The numbers that follow are not calculations or measurements: all are machine-learned estimates of what the specified method would give. Some random noise has been added.

The estimated HSE06 value of the interstitial-to-cluster binding energy for a single Sc interstitial bound to the As2V complex in Si (remark: all defects neutral) is 2.92 eV.
For the nearest-neighbour configuration of substitutional Au on the Ga site and a single N atom replacing As in InGaAs2, the pairing energy (isolated neutral defects minus neutral pair, positive if bound) expected from estimated HSE06 is 0.3 eV.
The entry for Zr substituting for Ga immediately neighbouring Ca occupying one In site in InGaZnO4 records the estimated HSE06 pair binding energy (neutral charge states, negative if unbound) as about 3.3 eV.
The interface segregation energy that estimated r2SCAN assigns to a substitutional Sb atom at the buried interface of amorphous Ta0.8B0.2O2.3-covered Si3Ge(001) (remark: an idealized interface; a learned potential made the glass) is -0.4 eV.
If estimated r2SCAN is used for a substitutional In atom at the interface that SiGe(001) forms with La (remark: an idealized interface), the resulting dopant segregation energy (positive if the dopant prefers the semiconductor interior to every interface site) is -1.35 eV.
The table lists the estimated HSE06 neutral binding energy (referenced to the two isolated neutral defects, positive if pairing is favoured) for the nearest-neighbour configuration of the Ru_i defect and a single Pd atom replacing Si in SiGe, ordered as zinc blende (the real alloy is random) as 2.3 eV.
The impurity-modified work of separation obtained with estimated r2SCAN+rVV10 for Bi(0001) on C49-type HfSi2(111) with a sheet density of 1.2e15 H atoms per cm² between them (remark: this method has passed no lab check, and failed one on pairs that react) is about 0.5 J/m².
Property: pair binding strength (energy by which the neutral pair lies below its separate neutral constituents); system: a single Ba atom replacing Ti as a nearest neighbour of the Mo_i defect in anatase TiO2; estimated HSE06 value: about 4.7 eV.
According to estimated r2SCAN, the interface segregation energy (referenced to the dopant inside the semiconductor, negative if the best interface site attracts it) for Se substituting for Si sitting between the Nb3Ge (A15) film and the SiGe(110) surface (remark: an idealized interface) equals -2.1 eV.
The relaxed film-substrate work of separation for the CuPd(110)/Sr-ended cubic perovskite-type SrVO3(001) stack with 1/3 ML of S between the layers (remark: not checked against measurements), according to estimated r2SCAN, is about 0.86 J/m2.
Based on estimated r2SCAN, the minimum segregation energy (interface minus semiconductor interior, at the most favourable site) for an extra H atom between lattice sites in the interfacial region of Ni3Ge/Si(110) (remark: an idealized interface) is estimated at -1.21 eV.
Note that the estimated HSE06 pair binding energy for a defect pair in Ge with an interstitial Li atom next to the Si_Ge substitutional defect (remark: all defects neutral) is 0.2 eV.
Based on estimated r2SCAN+rVV10, the relaxed work of separation (cost per unit area of detaching the film, with the impurity on the more favourable face) for the CuPd(110)/rutile-type IrO2(100) interface with Zr at a dose of 5.9e14 cm^-2 (remark: this method has passed no lab check, and failed one on pairs that react) is estimated at 1.6 J/m2.
For the work of separation (relaxed, with the impurity staying on whichever surface gives the lower energy) for Pt(001) on Re-ended rhenium diboride-type ReB2(0001) with 6.9e14 atoms/cm² of S between them (remark: this method has passed no lab check, and failed one on pairs that react), the estimated r2SCAN+rVV10 value is about 1.6 J/m².
Note on the Au(001)/rhenium diboride-type ReB2(10-10) boundary decorated with Cl at 6.2 atoms per nm² (remark: not checked against measurements): work of separation with estimated r2SCAN is 0.2 J/m2.
Going by estimated r2SCAN+rVV10, the relaxed separation work (lower of the values for leaving the impurity on the film or on the substrate) for a film of Rh(111) on rutile-type IrO2(110) with an amount of P equivalent to 2/3 ML at the interface (remark: this method has passed no lab check, and failed one on pairs that react) should be 2.5 J/m2.
The short answer is that the estimated HSE06 pair stabilization energy (energy saved by combining two neutral defects into a neutral complex) for an interstitial vanadium atom in the first coordination shell of the N_O substitutional defect in GeO2 (P42/mnm) is about 3.7 eV.
What does estimated r2SCAN give for the interface segregation energy (referenced to the dopant inside the semiconductor, negative if the best interface site attracts it) of the La4Rh3 (relaxed from COD 1541074)/Si(111) heterointerface hosting interstitial S (remark: an idealized interface)? -2.3 eV.
